Machine-learning estimates for materials that may not exist (not calculations)

Q: What does an ML model of a dielectric-dependent hybrid + SOC give for the Ba$_{0.5}$Sr$_{0.5}$Hf$_{0.5}$Ti$_{0.5}$O$_{3}$/SrSnO$_{3}$ interface (substrate: PrScO$_{3}$(001)) (remark: this method failed a lab check)?
A: The hole barrier from Ba$_{0.5}$Sr$_{0.5}$Hf$_{0.5}$Ti$_{0.5}$O$_{3}$ into SrSnO$_{3}$ is 0.53 eV.

Q: What does an ML model of a dielectric-dependent hybrid + SOC give for β-Al1.5In0.5O3/β-Al1.25In0.25Ga0.5O3 on β-Al1.25In0.25Ga0.5O3(−201) (remark: this method failed a lab check)?
A: The hole barrier from β-Al$_{1.5}$In$_{0.5}$O$_{3}$ into β-Al$_{1.25}$In$_{0.25}$Ga$_{0.5}$O$_{3}$ is 0.10 eV.

Q: What does an ML model of a dielectric-dependent hybrid + SOC give for the BiGaO$_{3}$/LaSc$_{0.75}$Ga$_{0.25}$O$_{3}$ interface (substrate: SrTiO$_{3}$(001)) (remark: this method failed a lab check)?
A: The hole barrier from BiGaO$_{3}$ into LaGa$_{0.25}$Sc$_{0.75}$O$_{3}$ is 0.96 eV.

Task: estimate the ML model of a dielectric-dependent hybrid + SOC result for β-Al0.5In0.5GaO3/β-AlGaO3 on β-In0.25Ga1.75O3(−201) (remark: this method failed a lab check).
Answer: hole barrier from β-Al$_{0.5}$In$_{0.5}$GaO$_{3}$ into β-AlGaO$_{3}$ 0.45 eV